- Ca5Ge3 on 3C-SiC(001): ML-r²SCAN with HSE06 band edges (remark: this method failed a lab check) electron barrier 0.50 eV